Approximate values from a learned model for known or invented materials

| Compound | Symmetry | Functional | Cohesive energy with spin-orbit coupling [eV/atom] |
|---|---|---|---|
| Zr2NiPd | P21/m | ML-r2SCAN meta-GGA | 5.53 |
| Sr3Mg4In4 | Immm | ML-r2SCAN meta-GGA | 2.33 |
| MnNb2V6In3Mo18 | Cmm2 | ML-r2SCAN meta-GGA | 5.09 |
| Hf4Zr6Ga6OsW2 | Cmmm | ML-r2SCAN meta-GGA | 5.61 |
| Mg3BeCdS4O | Cc | ML-r2SCAN+rVV10 | 4.18 |
| Ca4Sn3O10 | I4/mmm | ML-r2SCAN meta-GGA | 5.21 |
| Rb3K2InCl6 | C2/m | ML-r2SCAN+rVV10 | 3.25 |
| Ga4PdAu5 | C2/m | ML-r2SCAN meta-GGA | 3.51 |
| ZnPdAu | Cmcm | ML-r2SCAN meta-GGA | 3.39 |
| CdLa2Te4 | I-42m | ML-r2SCAN+rVV10 | 4.05 |
| Zr3Pt3ZnAl2 | Amm2 | ML-r2SCAN meta-GGA | 5.60 |
| Mg2Cd3HgS6 | P1 | ML-r2SCAN+rVV10 | 3.20 |